Estimates, from a fitted model

Columns: ML-estimated c-axis lattice constant [ångströms]; ML-estimated enthalpy of formation from the elements [eV/atom]; ML-estimated bulk modulus [GPa]; ML-estimated characteristic Debye temperature [K]
Mg₂Ni₁₃Ag₃ (#166), 12.4 -0.04 148 359
ScMn₄Sn₈ (#139), 8.5 -0.18 70 274
R-3 Lu20Ga11, 7.1 -0.57 69 216
Sr₂MnTaS₆ (#139), 10.9 -1.6 58 267
NdFe₀.₉Ni₁.₁Si₂ (#139), 10.6 -0.70 121 415
Ho₁.₅La₀.₅Ni₀.₉₅Si₂.₉₅ (#191), 6.7 -0.9 103 409
Mn₀.₉Co₀.₁FeAs (#189), 4.19 -0.26 104 326
LiNiSb₃O₉ (#188), 10.9 -1.7 144 492